Q: What does ML-r2SCAN give for the Rh/4H-SiC (0001̄) contact?
A: The γ_int is -0.51 J m-2.

Task: estimate the ML-r2SCAN result for the HfSi/Cd₂SeTe (110) contact.
Answer: γ_int 0.75 J m-2

Q: What does ML-r2SCAN give for the PdSb₂/BeTe (110) contact?
A: The γ_int is 0.97 J m-2.

Task: estimate the ML-r2SCAN result for RhO2 on Ge(110).
Answer: γ_int -2.98 J m-2

Task: estimate the ML-r2SCAN result for the Hf₂Cu/ZnS (110) contact.
Answer: γ_int -0.31 J m-2

Task: estimate the ML-r2SCAN result for the ScPt₃/InGaP₂ (001) contact.
Answer: γ_int 0.29 J m-2

Q: What does ML-r2SCAN give for the Cd/Ga₂AsSb (001) contact?
A: The γ_int is 0.47 J m-2.

Q: What does ML-r2SCAN give for the SnP₃/InGaP₂ (110) contact?
A: The γ_int is 0.63 J m-2.

Q: What does ML-r2SCAN give for the VPt/GaP (100) contact?
A: The γ_int is 0.82 J m-2.

Q: What does ML-r2SCAN give for the PtSn/Si (100) contact?
A: The γ_int is 0.41 J m-2.

Q: What does ML-r2SCAN give for YZn12 on CdTe(001)?
A: The γ_int is 0.49 J m-2.

Task: estimate the ML-r2SCAN result for the NbC/Si (100) contact.
Answer: γ_int 1.05 J m-2

Task: estimate the ML-r2SCAN result for ScPt3 on AlP(001).
Answer: γ_int 0.51 J m-2

Task: estimate the ML-r2SCAN result for the Cd/AlGaAs₂ (001) contact.
Answer: γ_int 0.59 J m-2

Task: estimate the ML-r2SCAN result for the La₂Sn₅/6H-SiC (0001̄) contact.
Answer: γ_int 1.53 J m-2

Task: estimate the ML-r2SCAN result for the Pd₃P/Ge (110) contact.
Answer: γ_int 0.32 J m-2